Values estimated by a neural network for materials that may not exist:

Compound	Space group	Case	Functional	Migration barrier [eV]
MgF2	I41/amd	Mg_i diffusion, ion charge: 2, path: the easiest	ML-r2SCAN on a learned potential's paths	0.60
Mg2ZrO4	Pbam	oxygen vacancy hopping, ion charge: -2, path: the easiest	ML-r2SCAN on a learned potential's paths	0.81
Cd2OSe	I-42d	Cd_i diffusion, ion charge: 2, path: the easiest	ML-HSE06 on a learned potential's paths	0.31
Ag4SeS	P-31m	Ag migration by the interstitial mechanism, charge: 1, path: the easiest	ML-HSE06 on a learned potential's paths	0.11
BeMoO4	F-43m	Mo_i diffusion, ion charge: 2, path: the easiest	ML-HSE06 on a learned potential's paths	1.33
Cu2CdSnS4	I-42m	copper vacancy hopping, ion charge: 1, path: the easiest	ML-r2SCAN on a learned potential's paths	1.14
LiIn5S8	F-43m	Li migration by the interstitial mechanism, charge: 1, path: the easiest	ML-HSE06 on a learned potential's paths	0.48
Ca4Bi2Cl4O7	C2/m	oxygen vacancy hopping, ion charge: 2, path: the easiest	ML-HSE06 on a learned potential's paths	0.78